Formula	Symmetry	Theory	Colour CIELAB (L*)
intermetallic RhPd2Ga3	P4/mmm	ML-r2SCAN	74
intermetallic Ni3RhAl4	P4/mmm	ML-r2SCAN	70
Ti2NiAl	P4/mmm	ML-r2SCAN	76
MAX-phase Hf2GeC	-	ML-r2SCAN	76
PdZr2P (palladium zirconium phosphide)	Pmma	ML-r2SCAN	75
BaAg2GeAs	I4mm	ML-r2SCAN	70
intermetallic Y2Ni3RhCu4	P-4m2	ML-r2SCAN	82
intermetallic CoGa2Al3	P4/mmm	ML-r2SCAN	84